According to ML-r2SCAN+rVV10, non-crystalline B2O3-Nb2O5-TeO2 (29.1 mol% TeO2 and 23.9 mol% Nb2O5, balance B2O3) (remark: a learned potential made the glass) has a modulus of elasticity of 49.5 GPa.